These calculated values have been blurred a little, so none is exact

With approximate HSE06 hybrid DFT, we obtain for the N_O–Ta_Hf complex in monoclinic HfO₂ (remark: the host may rearrange around N_O–Ta_Hf(+5)) a pair binding energy ((N_O–Ta_Hf)••••• from N_O•••• + Ta_Hf•, > 0 is attractive) of -0.97 eV.
Calculations on Si on Al's site next to a vacancy of Al in theta-Al2O3 (C2/m) with approximate HSE06 hybrid DFT (remark: the host may rearrange around Si_Al–v_Al(0)) yield a pair binding energy (neutral defects, > 0 is attractive) of 5.44 eV.
Calculations on the C_N–Ti_Al complex in 2H-AlN with approximate HSE06 hybrid DFT yield an E_CBM - E(1−/0) of 0.35 eV.
Calculations on the C_Ga–Cd_Ga complex in wurtzite GaN (P6₃mc, hexagonal) with approximate HSE06 hybrid DFT yield a pair binding energy ((C_Ga–Cd_Ga)• from C_Ga• + Cd_Ga×, > 0 is attractive) of 1.3 eV.
Calculations on the O_As–Se_As complex in zinc-blende GaAs (F-43m, cubic) with approximate HSE06 hybrid DFT (remark: the host may rearrange around O_As–Se_As(0)) yield a pair binding energy (neutral defects, > 0 is attractive) of 1 eV.
Calculations on the Mg_Ga–S_O complex in monoclinic Ga₂O₃ with approximate HSE06 hybrid DFT (remark: S_O(+4) may not be converged; the host may rearrange around S_O(+4)) yield a pair binding energy ((Mg_Ga–S_O)••• from Mg_Ga′ + S_O••••, > 0 is attractive) of 2.09 eV.
With approximate r2SCAN meta-GGA, we obtain for Pt diffusing interstitially in ordered ferroelectric ZrHfO₄ (charge state +2) an energy barrier for migration along [1 0 0] of 2.19 eV.
With approximate HSE06 hybrid DFT, we obtain for the Al_Si–Feᵢ complex in c-Si a pair binding energy (Fermi level at the valence band maximum, > 0 is attractive) of 1.08 eV.